Estimated by a model fitted to DFT

| Crystal | Symmetry | System | Theory | Remark | Result |
|---|---|---|---|---|---|
| α-quartz SiO2 | P3221 | one Cd atom in place of a host Si atom and a single Si vacancy on neighbouring sites | surrogate HSE06 | - | complex binding energy for total charge -2 2.19 eV |
| beta-Si₃N₄ | - | complex formed by vanadium at an interstitial site and Hf at the Si position | ML-estimated HSE06 hybrid DFT | shallow levels aren't counted | charge-state transition level (0/-1) referenced to the VBM 4.2 eV |
| cubic diamond (C) | - | B on C's site next to interstitial N | ML-predicted HSE06 | - | energy gain upon B_C(-1) + N_i(+1) → B_C–N_i(0) 2.01 eV |
| α-SnO | P4/nmm | F_O-Ta_Sn complex | ML-predicted HSE06 | - | E_B (neutral) -0.3 eV |